TiGeO4 (Cmmm), Ni on Ti's site by an ML model of the study of a defect (r²SCAN, against HSE06's band edges) (remark: further charges may be stable) → formation energy of the defect with the Fermi level at mid-gap, under growth conditions that favour it 1.26 eV
Ga2SbSe4 (P4/nnc), As on Se's site, in the growth that favours it most by ML-r²SCAN+rVV10 with HSE06 band edges (remark: further charges may be stable) → formation energy (EF = Eg/2) 0.41 eV